Rough figures, taken from calculations and perturbed at random

{"formula": "monoclinic HfO2", "sg": "P21/c", "case": "nearest-neighbor pair of substitutional Sc on the Hf sublattice and Lu on the Hf site", "xc": "approximate HSE06", "binding energy (positive if they attract) (between neutral defects) [eV]": 0.19}
{"formula": "4H-SiC", "sg": "P63mc", "case": "O_C-V_C pair", "xc": "approximate HSE06", "ε(+2/+1) − E_V [eV]": 1.35}
{"formula": "α-quartz SiO2", "sg": "P3221", "case": "nearest-neighbour pair of Sn at a site normally held by Si and substitutional Hf on the Si site", "xc": "approximate HSE06", "+1/0 level relative to the VBM [eV]": 0.79}